Neural-network predictions (not first-principles results):

crystal  symmetry  system  method  remark  result
Zn4Te3Se  #215  interstitial H (H_{i})  an ML model of the study of a defect (r2SCAN+rVV10, against HSE06's band edges)  further charges may be stable  defect formation energy E_f (E_F at midgap, most favorable chemical potentials) 2.1 eV
Ca3Zn3Al2  Cmcm  -  ML-r2SCAN meta-GGA  -  heat of formation -0.3 eV atom⁻¹
PtGe2 deposited on SiGe(110)  -  -  ML-r2SCAN meta-GGA  -  specific interface energy γ_i 0.7 J/m²
indium aluminum antimonide (In3AlSb4)  #121  In-on-Al antisite defect (In_{Al})  ML-HSE06 hybrid DFT  further charges may be stable  donor level (+1/0) above E_v 0.0 eV
K2CaZrGe2Se7  #10  -  ML-r2SCAN+rVV10  -  Tr(κ_L)/3 of the isotopically pure material at 300 K (BTE, r2SCAN functional) 1.1 W/m-K
thallium yttrium bromide (TlYBr4)  #127  -  ML-r2SCAN+rVV10  -  effective hole mass 1.1 m_0
Hf2SiPSe2  P21/m  (001) surface  ML-BEEF-vdW, on RPBE's structures  -  H adsorption energy (BEEF-vdW) 0.8 eV
AgNbO3/YLuO3 on Sr0.5Ca0.5ZrO3(001)  -  -  an ML model of a dielectric-dependent hybrid + SOC  this method failed a lab check  conduction band lineup (YLuO3 measured from AgNbO3) 3.8 eV
In0.25Ga0.75As0.6875Sb0.3125/Al0.375In0.625As heterostructure, coherently strained to (001)-oriented GaSb  -  -  ML-HSE06 + SOC  this method failed a lab check  conduction band lineup (In0.625Al0.375As measured from In0.25Ga0.75As0.6875Sb0.3125) 0.2 eV
tungsten molybdenum nickel selenide (WMo2Ni3Se3)  #40  neutral Ni vacancy (V_{Ni}), Ni-rich  ML-r2SCAN meta-GGA  -  defect formation enthalpy ΔH_f 1.1 eV
intermetallic AlFe2(110) surface  #227  -  ML-r2SCAN meta-GGA  -  surface energy per unit area 2.1 J/m²
bismuth copper telluride (BiCuTe2)  #166  -  ML-r2SCAN meta-GGA  -  heat of formation -0.1 eV atom⁻¹
Rb4ClBr3  #216  -  ML-r2SCAN+rVV10  -  heat of formation -2.0 eV atom⁻¹
MnSnOBi  #129  -  ML-r2SCAN+rVV10  -  modulus of elasticity in shear 17 GPa
amorphous Al–Si–Sr–O (24.9 at.% Al, 8.7 at.% Si, 5.9 at.% Sr and 60.6 at.% O)  -  -  an ML model of a learned potential  -  mass density (ρ) 3.0 g/cc
intermetallic TiNbCo2Ga2  #38  -  ML-r2SCAN meta-GGA  -  unscreened plasma frequency 1.9 eV